Estimated by a model fitted to DFT

Ga on Si's site next to interstitial Co in Si2N2O (Cmc21) was studied in surrogate HSE06 hybrid DFT, where its binding energy (positive if they attract) (Fermi level at the conduction band's bottom) equals -0.27 eV.
Within ML-estimated HSE06 hybrid DFT, Zn on Ga's site next to interstitial Cl in beta-Ga2O3 (C2/m) is found to have a binding energy (positive if they attract) (Zn_Ga(0) + Cl_i(+1) → Zn_Ga–Cl_i(+1)) of 0.62 eV.
Within estimated HSE06 hybrid DFT, Be in an interstitial position complexed with Be in an interstitial position (Be<sub>i</sub>–Be<sub>i</sub>) in alpha-GaN is found to have a binding energy (positive if they attract) (between neutral defects) of -0.05 eV.
Within estimated HSE06 hybrid DFT, an Y atom occupying a Mo lattice site complexed with C in an interstitial position (Y<sub>Mo</sub>–C<sub>i</sub>) in 2H-MoS<sub>2</sub> (P6<sub>3</sub>/mmc, hexagonal) is found to have a binding energy (positive if they attract) (between neutral defects) of 2.59 eV.